Estimates, from a fitted model

# ML-estimated bulk modulus [GPa]; ML-estimated highest phonon frequency [cm^-1]; ML-estimated room-temperature thermal conductivity [W/(m K)]; ML-estimated formation enthalpy [eV per atom]
Pr1.92La0.08O3 = 132, 483, 2.24, -3.7
Ni0.06Fe0.94CuO2 = 153, 678, 6.3, -1.3
Ca2Co2Ge = 65, 291, 2.57, -0.34
LuInAg2 = 86, 150, 35.5, -0.38
HfSe4 = 32.7, 265, 1.85, -0.9
Sr2TeS = 44.9, 199, 4.21, -2.2
C2PtCe2 = 111, 753, 6.4, -0.65
SrCuAsF = 71, 268, 2.24, -1.9
Al0.15Fe0.85O2H = 139, 1877, 5.8, -1.6
NiErGaO4 = 168, 735, 3.89, -2.6
PbRuS3 = 76, 375, 1.91, -0.47
Sr0.3Ca0.7Ge6 = 61, 254, 8.6, -0.19
FeSe0.91S0.09 = 36.5, 321, 3.18, -0.38
NaGe3NO8 = 53, 1212, 1.89, -1.5
GdIr5 (P6/mmm) = 234, 234, 22.0, -0.28
BaSr(CO3)2 = 54, 1536, 1.25, -2.5
Pr2SiTe2O9 = 84, 915, 1.35, -2.6
MnCo6O8 = 181, 594, 4.84, -1.4
CsEuFe4P4 = 58, 433, 3.43, -0.74
CaFe(GeO3)2 = 108, 852, 3.68, -2.2
MnNiO2 = 165, 418, 9.9, -1.7
Co5B3H3O9 = 114, 2398, 4.05, -1.6
ZrFePd = 150, 268, 12.5, -0.48
Zn0.4Cu0.6O = 100, 612, 4.87, -1.1
Ho3LiSi2F2O8 = 136, 1019, 2.24, -3.7
YGe12Fe4 = 115, 295, 4.61, -0.19
GdPd3B0.352P0.088 = 146, 385, 15.7, -0.8
Cr0.9Fe0.1 = 184, 332, 13.4, 0.07
NaMnNbO4 = 115, 793, 2.06, -2.6
Sc7O5F11 = 115, 617, 6.3, -4.2
SrAg4SO6 = 70, 993, 0.80, -1.3
NbYbV = 88, 267, 10.4, 0.02